YNi on Ge(111)
functional: ML-r2SCAN with HSE06 band edges
remark: this method failed a lab check
p-type SBH: 0.2 eV

La₅Sb₄Te (Immm), neutral vacancy on the Te sublattice
functional: ML-r2SCAN+rVV10
change in net magnetic moment per vacancy: 0.01 Bohr magnetons